Formula; Symmetry; System; Functional; Remark; Result
Be2NiH4; C2/c; -; ML-r2SCAN meta-GGA; -; optical permittivity ε_opt 7.63
hexagonal Ta₇MoN₈; P6̄, #174; -; ML-r2SCAN meta-GGA; -; predicted bandgap 0.00 eV
MgSe(100) on a MgTe(101̄0) substrate; -; -; ML-r2SCAN+rVV10; this method failed a lab check; work of interfacial separation 0.37 J/m2
cubic CaSc₂O₄; Fd3̄m, #227; -; ML-r2SCANh; -; optical permittivity ε_opt 3.59
monoclinic Tl₂NpO₂F₄; C2/m, #12; -; ML-HSE06 hybrid DFT; -; predicted bandgap 3.77 eV
monoclinic Cu₂InGaTe₂Se₂; C2, #5; Ni_{Ga} center, in the growth regime where the defect forms most readily; ML-r2SCAN+rVV10 with HSE06 band edges; further charges may be stable; defect formation enthalpy with the Fermi energy at midgap 0.55 eV
amorphous As8Se92; -; -; ML-r2SCAN+rVV10; a learned potential made the glass; formation energy per atom 0.08 eV atom⁻¹
tetragonal V₅MoSi₂; P4̄m2, #115; -; ML-r2SCAN meta-GGA; -; predicted bandgap 0.00 eV
tetragonal SnInSe₂; I4̄2d, #122; -; ML-r2SCAN+rVV10; -; E_f -0.37 eV atom⁻¹
SrScSbO; P63mc; at 300 K; ML-r2SCAN meta-GGA; -; monoisotopic lattice thermal conductivity 5.1 W/m·K
rhombohedral CdMnBr₄; R3̄m, #166; -; ML-r2SCAN+U+rVV10; -; hole eff. mass 2.31 mₑ
monoclinic Sr₂SiO₄; P2₁/c, #14; Pd_{Si} center, in the growth regime where the defect forms most readily; ML-r2SCAN with HSE06 band edges; further charges may be stable; defect formation enthalpy with the Fermi energy at midgap 1.97 eV
AgZn deposited on 3C-SiC(110); -; -; ML-r2SCAN with HSE06 band edges; this method failed a lab check; Schottky barrier height for electrons 0.72 eV
amorphous SiO2/HfO2 with an oxide layer of 75% Y and 25% Eu; -; -; ML-r2SCAN meta-GGA; "a learned potential made the glass; this method failed a lab check; the HfO2 is largely crystalline"; threshold voltage shift -0.406 V
RuB₂ deposited on InAlAs₂(001); -; -; ML-r2SCAN meta-GGA; -; specific interface energy γi 1.53 J/m2
SrAl₄O₇(001) on SiS₂(110); -; -; ML-r2SCAN+rVV10 with HSE06 band edges; -; barrier height for holes going from SrAl₄O₇ to SiS₂ -0.21 eV